Crystal; Space group; System; Method; Remark; Result
TiInSb2; P4/nmm; (110) surface; ML-RPBE; -; hydrogen adsorption energy calculated with the RPBE functional -0.10 eV
rhombohedral cesium lithium thallium antimonide (CsLiTlSb); #160; -; ML-r²SCAN and r²SCAN+rVV10; -; ε_inf 9.5
triclinic OsBi4Rb4S2O8; #2; (010) facet; ML-DFT (r2SCAN); -; E_surf 0.23 J m⁻²
triclinic LiSiGe2Te5P; #2; -; ML-DD-r²SCANH with spin-orbit coupling; -; estimated band gap 1.31 eV
triclinic silver nickel cobalt oxide (AgNiCoO4); #2; -; ML-DFT (r2SCAN); -; conduction-band effective mass 1.64 m₀
CaUS4; R-3m; -; ML-DFT (r2SCAN); -; compression modulus 54 GPa
CaYIn16Rh8; I-4; -; ML-DFT (r2SCAN); -; Drude plasma frequency 2.71 eV
hexagonal AlCO3F; #174; (20-21) facet, from the bulk band edges; ML-hybrid DFT (HSE06); -; VBM depth below vacuum 10.01 eV
rhombohedral InSiAgBi3SbSe6; #160; -; ML-DD-r²SCANH with spin-orbit coupling; -; estimated band gap 0.45 eV
trigonal Y2O2Se; #164; missing selenium atom; ML-DD-RSH-CAM; further charges may be stable; ε(0/+) − Ev 2.87 eV
Zr5Al3C(10-10) [P63/mcm] on top of niobium diantimonide (001) [C2/m]; -; -; ML-r²SCAN+rVV10; this method failed a lab check; separation work 2.99 J m⁻²
AgGaTeSe; Cc; C on Se's site; ML-hybrid DFT (HSE06); further charges may be stable; ε(−/0) − Ev 0.22 eV
monoclinic BS4; #14; -; ML-DFT (r2SCAN); -; shear modulus μ 6.1 GPa
monoclinic O2HCsN8; #7; -; ML-hybrid DFT (HSE06); -; estimated band gap 5.18 eV
Al0.5625Ga0.4375As0.8125P0.1875/Mg0.9375Hg0.0625S heterojunction, pseudomorphic on GaAs(001); -; -; ML-HSE06 + SOC; this method failed a lab check; VBO (first layer − the second layer) 2.03 eV
cubic titanium indium platinum selenide (TiIn3Pt6Se2); #225; neutral missing platinum atom, Pt-rich; ML-DFT (r2SCAN); -; energy of formation 0.42 eV
Fe–Co–P glass (84 at.% Fe, 4 at.% Co and 12 at.% P); -; -; ML-DFT (r2SCAN); "a learned potential made the glass; the modulus is about 15% above a fully relaxed glass's"; Young's modulus (Y) 147 GPa
mercury in copper at 500 K; -; -; ML-DFT (r2SCAN); -; grain boundary segregation free energy -0.54 eV
interface between Ta0.7La0.3O2.2 and gallium arsenide; -; -; ML-r²SCAN with hybrid band edges; "a learned potential made the glass; this method failed a lab check"; CBO (barrier for electrons) 1.55 eV
NaSn2I3Br2; Cmcm; -; ML-r²SCAN+rVV10; -; compression modulus 15.4 GPa
monoclinic C12H8MoN2O4Cd; #11; -; ML-r²SCAN+rVV10; -; effective mass (holes) 4.5 m₀
triclinic bismuth zinc oxide (BiZnO3); #2; (001) facet; ML-r²SCAN+U; -; VBM depth below vacuum 5.59 eV
rhombohedral nickel manganese fluoride (NiMnF6); #148; -; ML-r²SCAN+U; without LO-TO splitting; highest-frequency Γ mode without LO–TO splitting 633 cm^-1
tetragonal Ta5MnRu4 intermetallic; #123; -; ML-DFT (r2SCAN); -; formation energy -0.34 eV per atom